According to ML-r²SCAN, the (10-11) face of Nb2PdTe6 (No. 162) has a DFT-r2SCAN adsorption energy of atomic hydrogen of 0.22 eV.

At the ML-RPBE level, the (0001) surface of Mo2GaN (P63/mmc) shows a RPBE-calculated adsorption energy E_ads for OH of -0.88 eV.

According to ML-RPBE, the (10-11) face of holmium digallide (No. 191) has a RPBE-calculated adsorption energy E_ads for CO of -0.64 eV.

According to ML-RPBE, the (010) face of BeGeLi2S4 (No. 20) has a H adsorption energy (RPBE) of 1.07 eV.

According to an ML model of the study of adsorption in HSE06+D4 (starting from r2SCAN's structures), the (100) face of Ga4NbTi3 (No. 221) has a ΔE_ads of H (HSE06-D4) of -0.66 eV.

At the ML-RPBE level, the (110) face of Ag4Al4Ga4LaSi2Y (No. 12) shows an O adsorption energy (RPBE) of -1.28 eV.

At the ML-RPBE level, the (010) surface of Hf7Rh2O11 (Cmcm) shows a H adsorption energy (RPBE) of -0.33 eV.

At the ML-RPBE level, the (10-10) face of Al3Sc2Ti (No. 194) shows a N adsorption energy (RPBE) of -2.43 eV.